All values below are estimates from a machine-learned model of what the named method would give, not calculations or measurements. Some random noise has been added.

Q: What is the ML-estimated HSE06 pair binding strength (energy by which the neutral pair lies below its separate neutral constituents) for a vacant O site paired with Ru substituting for Zn at nearest-neighbour distance in wurtzite ZnO? A: 0.72 eV.
Entry for a defect pair in rock-salt MgO with one Ag atom in an interstitial position next to the Mn_i defect: ML-estimated HSE06 binding energy (drop in energy from two distant neutral defects to one neutral pair) = about 2.0 eV.
Turning to MoS2 (P63/mmc) containing the Ca_Mo substitutional defect and Te substituting for S as nearest neighbours (remark: all defects neutral), the ML-estimated HSE06 binding energy amounts to about 0.1 eV.
Applied to one F atom in place of a host Se atom next to Cd occupying one Zn site in ZnSe, ML-estimated HSE06 gives the defect binding energy (pair and separate parts all uncharged, positive means bound) as 0.95 eV.
Within the ML-estimated HSE06 approximation, the pairing energy (isolated neutral defects minus neutral pair, positive if bound) for the nearest-neighbour configuration of Cl on the O sublattice and the Mo-on-N substitution in orthorhombic Si2N2O takes the value 3.6 eV.
Based on ML-estimated HSE06, the pair binding energy (neutral charge states, negative if unbound) for a pair of adjacent defects in α-Al2O3 comprising the Pt-on-Al substitution and a single Y atom replacing Al is estimated at 0.9 eV.
The predicted pairwise binding energy for the product of the Zn interstitial falling into the O monovacancy in rutile GeO2 (remark: all defects neutral), using ML-estimated HSE06, is 1.5 eV.
In the ML-estimated HSE06 description of Mn at a site normally held by B in the first coordination shell of a single Fe interstitial in bulk hexagonal BN, the pairing energy (isolated neutral defects minus neutral pair, positive if bound) is 2.6 eV.
The ML-estimated HSE06 value of the binding energy (cost of moving the two defects far apart, all species neutral) for the 1NN complex of the N_O substitutional defect with one Zn atom in an interstitial position in SnO2 (P42/mnm) is about 3.0 eV.
For a single S interstitial next to the In monovacancy in InGaZnO4 (remark: all defects neutral), the binding energy at the ML-estimated HSE06 level of theory is 6.30 eV.
Using ML-estimated HSE06, we find that the pair binding energy (energy of the isolated neutral defects minus that of the neutral pair) for In occupying one Y site in the first coordination shell of a single O vacancy in Y2O3 is 0.8 eV.
If ML-estimated HSE06 is used for a single Sb atom replacing Mo as a nearest neighbour of Hf substituting for Te in monolayer MoTe2, the resulting neutral-pair binding energy is about 2.0 eV.
Within the ML-estimated HSE06 approximation, the pairwise binding energy for La at a site normally held by Ti and the Mn-on-Ti substitution side by side in anatase TiO2 (remark: all defects neutral) takes the value 1.0 eV.
Question: For Sc2O3 (Ia-3) with the Ru-on-Sc substitution sitting right next to Ag substituting for Sc (remark: all defects neutral), what is the pair binding energy in ML-estimated HSE06? Answer: 1.20 eV.
ML-estimated HSE06 pair binding energy for an adsorbed W atom paired with an added F atom on top of the layer at nearest-neighbour distance in monolayer MoSe2 (remark: all defects neutral): 2.7 eV.
For reference, the ML-estimated HSE06 neutral binding energy (referenced to the two isolated neutral defects, positive if pairing is favoured) for Co on a host lattice site next to the Mn interstitial in C (Fd-3m) is 4.70 eV.
